README: all listed values are machine-learned estimates of what the stated method would give and should not be cited as calculations or measurements. Some random noise has been added.

Based on ML-predicted HSE06, the pair dissociation energy (energy needed to split the neutral pair into isolated neutral defects) for Se on the Ge sublattice next to Ga on the Ge sublattice in Ge is estimated at 1.9 eV.
The entry for the Re/Si(110) interface with a substitutional Be atom (remark: an idealized interface) records the ML-predicted r2SCAN segregation energy (final minus initial energy as the dopant leaves the semiconductor interior for the best interface site) as -2.7 eV.
Entry for the Ag(111)/spinel-type MgAl2O4(001) boundary decorated with an amount of Si equivalent to 0.59 ML (remark: not checked against measurements): ML-predicted r2SCAN film-substrate work of separation (including relaxation, with the impurity remaining on the surface where it is more stable) = about 0.06 J/m².
Estimated bulk-to-interface segregation energy for substitutional In on the Si site at the boundary between Si(111) and a film of BeAu (remark: an idealized interface) (ML-predicted r2SCAN): -1.25 eV.
Method: ML-predicted r2SCAN; property: interfacial work of separation; structure: Sn(100)/FeB-type TiSi(210) with 1.12 ML of S between film and substrate (remark: not checked against measurements); value: about 0.50 J/m2.
Note that the ML-predicted r2SCAN work of separation (relaxed separated slabs minus the joined interface, per unit area, with the impurity on its preferred side) for Cu3Au(111) on rutile-type IrO2(101) with an amount of Cr equivalent to 0.62 ML trapped beneath the film (remark: not checked against measurements) is 2.4 J/m2.
The pair dissociation energy (energy needed to split the neutral pair into isolated neutral defects) obtained with ML-predicted HSE06 for SiO2 with one Pt atom in place of a host Si atom sitting right next to an interstitial Al atom is 8.8 eV.
The ML-predicted r2SCAN+rVV10 number for the impurity-modified work of separation of the Ag(001)/baddeleyite-type ZrO2(-111) interface with 2.3 atoms/nm² of Si (remark: this method failed a lab check: a work of adhesion's change between two substrates) is about 1.0 J/m2.
With the ML-predicted HSE06 functional, the binding energy for the Ge-on-W substitution and an extra Nb atom between lattice sites side by side in bulk 2H-WSe2 (remark: all defects neutral) works out to 3.8 eV.
